Approximate values: calculated results with some random noise added.

At the approximate PBE0 level, the (2-/4-) defect level above the top of the valence band for a Ba_{Hf}-Ba_{Hf} pair in m-HfO2 (remark: Ba_Hf–Ba_Hf(-2) has rearranged away from the named sites) is about 2.63 eV.
The approximate HSE06 prediction for the (+/0) defect level above the top of the valence band of Lu on Hf's site next to Zr on Hf's site in monoclinic HfO2 (P21/c) is about 0.04 eV.
For a Zn_{Ga}-V_{In} pair in indium gallium zinc oxide (InGaZnO4) (P2/m, #10, ordered alloy structure) (remark: the host may rearrange around Zn_Ga–v_In(-1); Zn_Ga–v_In can rearrange into a lower defect), the approximate PBE0 (-/3-) defect level above the top of the valence band is 2.44 eV.
For an Al_{Si}-Be_{Si} pair in 4H-SiC, the (-/2-) defect level above the top of the valence band at the approximate HSE06 level of theory is 0.79 eV.
What does approximate HSE06 give for the (0/-) defect level above the top of the valence band of an Al_{Ga}-Li_{Zn} pair in indium gallium zinc oxide (InGaZnO4) (P2/m, #10, ordered alloy structure)? about 0.47 eV.
In approximate PBE0, the (-/3-) defect level above the top of the valence band associated with a V_{Ge}-H_{i} pair in α-quartz GeO2 (remark: v_Ge–H_i(-3) may not be converged; v_Ge–H_i can rearrange into a lower defect) is about 4.54 eV.
For an Al_{Zr}-Ta_{Hf} pair in ordered Hf0.5Zr0.5O2 (Pc, #7, ordered alloy structure) (remark: some electrons of Al_Zr–Ta_Hf(-4) may be the host's own; some electrons of Al_Zr–Ta_Hf(-5) may be the host's own; Al_Zr–Ta_Hf(-5) may not be converged), the (4-/5-) defect level above the top of the valence band at the approximate PBE0 level of theory is about 5.4 eV.
For a system consisting of Cu on Ga's site next to Te on As's site in zinc-blende GaAs (F-43m), the approximate HSE06 (0/-) defect level above the top of the valence band is 0.4 eV.
The short answer is that the approximate HSE06 (+/-) defect level above the top of the valence band for As on Si's site next to C on Si's site in α-quartz SiO2 (P3221) (remark: the host may rearrange around As_Si–C_Si(-1)) is 3.7 eV.
The approximate r²SCAN functional places the (3-/6-) defect level above the top of the valence band for a Sc_{Hf}-Ti_{Hf} pair in ferroelectric orthorhombic HfO2 (remark: some electrons of Sc_Hf–Ti_Hf(-6) may be the host's own; Sc_Hf–Ti_Hf(-6) may not be converged) at about 5.8 eV.
Method: approximate HSE06; property: (0/-) defect level above the top of the valence band; structure: Be on Ga's site next to Mg on Ga's site in beta-Ga2O3 (C2/m); value: about 1.55 eV.
We report the approximate PBE0 (0/-) defect level above the top of the valence band for Y_{Al} in wurtzite AlN (P63mc, #186) (remark: at or just beyond a band edge in HSE06) as about 6.79 eV.
Method: approximate PBE0; property: (0/2-) defect level above the top of the valence band; structure: B on Si's site next to Si on N's site in β-Si3N4 (P63/m) (remark: B_Si–Si_N(0) can rearrange into a lower defect; B_Si–Si_N(-2) can rearrange into a lower defect; B_Si–Si_N can rearrange into a lower defect); value: 4.20 eV.
The approximate HSE06 data give the (0/-) defect level above the top of the valence band for Be on Si's site next to Ti on Si's site in 4H-SiC (P63mc) as 0.32 eV.
Method: approximate PBE0; property: (+/0) defect level above the top of the valence band; structure: V_{Al} in corundum (Al2O3) (remark: the host may rearrange around v_Al(+1); v_Al can rearrange into a lower defect); value: about 1.1 eV.
Approximate HSE06 (0/-) defect level above the top of the valence band for a V_{C}-V_{C} pair in cubic diamond (C): 2.52 eV.
If approximate PBE0 is used for a Ca_{Al}-V_{O} pair in α-Al2O3 (remark: at or just beyond a band edge in HSE06), the resulting (-/2-) defect level above the top of the valence band is about 8.2 eV.
[approximate r²SCAN] The (2+/+) defect level above the top of the valence band for an In_{Hf}-La_{Hf} pair in baddeleyite-type HfO2 (remark: the host may rearrange around In_Hf–La_Hf(+2); the host may rearrange around In_Hf–La_Hf(+1); a lower state of In_Hf–La_Hf(+1) may be missing) is 0.2 eV.
